- Ca₂Si₃ (#63): ML-r2SCAN meta-GGA interband ε2 (1 eV) 27
- Ni₃GeSb (#187): ML-r2SCAN meta-GGA sunlight absorbed by an opaque piece 40 %
- K₃InTe₃ (#198): ML-r²SCAN+rVV10 zero point energy 17 meV/atom
- BiSc₂RuO₈ (#44): ML-r2SCAN meta-GGA hole mass (along c) 12 m_e
- Ti₂VLi (#216): ML-r2SCAN meta-GGA Young's modulus 79 GPa
- AlZnGa₅Ag (#1): ML-r2SCAN meta-GGA elastic constant (C66) 22 GPa
- GeMoO₄ (#109): ML-r²SCAN+U and HSE06 size of hydrostatic d 0.2 pC/N
- Ba₂GeSi₂ (#127): ML-r2SCAN meta-GGA hydrostatic bulk modulus 43 GPa
- NiRh₂Ir₂ (#71): ML-r2SCAN meta-GGA least unscreened plasma energy over polarisations 5.5 eV
- Mg₂Pd₃Au (#164): ML-r2SCAN meta-GGA bulk over shear modulus 3.1
- KLuF₄ (potassium lutetium tetrafluoride) (#125): ML-r²SCAN, of the electrons alone, at long wavelengths birefringence 0.02
- Ca2La5Mg3Rh5 (Pnma): ML-r2SCAN meta-GGA cohesive energy 4.3 eV/atom
- CdPt (Pmma): ML-r2SCAN meta-GGA plasmonic quality −ε1/ε2 at 633 nm 0.4
- CaLaNi₂Al₄ (#38): ML-r2SCAN meta-GGA sunlight absorbed by an opaque piece 43 %
- Pb2C5O9Re (Pnn2): ML-r²SCAN shifted to the HSE06 gap+SOC birefringence at 589 nm 0.19
- Sc₂MgPt₄In (#123): ML-r2SCAN meta-GGA elastic constant (C12) 93 GPa
- Sr₃Ru₃Zr₂Si (#189): ML-r2SCAN meta-GGA lowest plasmon 12 eV
- Rb₂TiGe₉Te₁₀Se₂ (#10): ML-r²SCAN+SOC conduction spin splitting coefficient α 0.000 eV Å
- Ca6Co8Sn8Ge5Pt4 (Immm): ML-r2SCAN meta-GGA cohesive energy 4.3 eV/atom
- CuIn2AsS2 (I-4m2), interstitial P: ML-r²SCAN, against HSE06's band edges defect's deepest level, from the nearer band edge 0.21 eV
- ordered Mg₀.₅Zn₁.₅Ga (#65): ML-r2SCAN meta-GGA interband ε2 (1 eV) 41
- Ca₂CeSnTa₂O₁₀ (#2): ML-r2SCAN meta-GGA vibrational free energy (50 K) 59 meV/atom
- Ba₈Sm₅S (#82): ML-r²SCAN+rVV10 resistivity times mean free path along best axis 61 ×10⁻¹⁶ Ω m²
- FeAl2Ge (Pmma): ML-r2SCAN meta-GGA states at Fermi level 0.30 per eV per atom
- MgZrIrPd (#216): ML-r2SCAN meta-GGA colour CIELAB (L*) 71
- Ag₂P₂S₆ (#12): ML-r²SCAN+rVV10 mean phonon frequency 238 cm-1
- Li₂AlBiAs₄O₁₄ (#2): ML-r2SCAN meta-GGA r2SCAN gap without the coupling 4.1 eV
- CaNdRu2Sn2 (P4mm): ML-r2SCAN meta-GGA formation energy with spin-orbit coupling -0.5 eV/atom
- SrLiLa₃YVO₁₀ (#1): ML-r²SCAN+U estimated least direct gap 2.6 eV
- Sr₆V₄Fe₂Co₃O₂₃ (#10): ML-r²SCAN+U distance to the next valence band of its spin 0.01 eV
- La₃Ni₄Si₂ (#12): ML-r2SCAN meta-GGA states at Fermi level 0.7 per eV per atom
- Y₄CoPd₁₁ (#139): ML-r2SCAN meta-GGA formation energy with spin-orbit coupling -0.8 eV/atom